These calculated values have been blurred a little, so none is exact.

The predicted interfacial segregation energy (Si bulk reference) for the Si-on-Si0.75Ge0.25(001) heterojunction with Sn incorporated on an interfacial Ge or Si lattice site (0.41 × 10¹⁴ atoms per square centimeter) (remark: the alloy is an ordered stand-in), using approximate DFT-r2SCAN, is about -0.05 eV.
Density functional theory with approximate DFT-HSE06 puts the metastable (2-/-) double acceptor level below the conduction band for a magnesium–germanium defect pair (Mg_Al–Ge_Al) in wurtzite AlN at about 0.77 eV.
Within the approximate DFT-r2SCAN approximation, the segregation energy at the most favorable site for copper in hexagonal close-packed cobalt at 600 K takes the value about 0.0 eV.
This section concerns a LaTe/diamond(111) Schottky junction (remark: this method failed its lab check), whose n-SBH in approximate r2SCAN with HSE06 band edges is about 3.4 eV.
According to approximate DFT-r2SCAN, the segregation energy per point defect for a Σ5(310) grain boundary in W with Cl in hole 1 equals about -4.10 eV.
Going by approximate DFT-HSE06, the (0 0 1) in-plane migration barrier for F migration by the interstitial mechanism in MoS2 (P63/mmc, bulk 2H, charge -1) (remark: r2SCAN's barrier changed by -0.11 eV from the smaller supercell to the larger, so it may not be converged in the cell's size) should be about 1.72 eV.
The approximate DFT-r2SCAN functional places the conduction band offset Ec(AlN) − Ec(GaN) for the junction between the AlN layer and the underlying (0001)-oriented GaN at 1.5 eV.
What does approximate PBE0 give for the (+/2+) double donor level above the valence band of an oxygen self-interstitial (O_i) in bixbyite In2O3? 0.4 eV.
Here the binding energy Eb for neutral defects (positive if bound) for a zirconium–nitrogen defect pair (Zr_Si–N_O) in alpha-quartz SiO2 is given by approximate DFT-HSE06 as -0.46 eV.
The valence band offset Ev(Mo0.25W0.75S2) − Ev(MoS2) that approximate r2SCAN+rVV10 with HSE06 band edges assigns to the MoS2/MoxW1−xS2 (x = 0.25) vdW heterojunction (remark: this method failed a lab check: barrier for holes) is 0.43 eV.
Approximate DFT-HSE06 interfacial segregation energy relative to bulk In0.5Al0.5As for F_i at the In0.5Al0.5As/In0.5Ga0.5As(001) heterointerface (1.44 × 10¹⁴ atoms per square centimeter): about -0.06 eV.
Approximate r2SCAN+rVV10 work of interfacial separation for orthorhombic V2B3(111) on rhombohedral Bi4Se3(0001): 0.5 J/m².
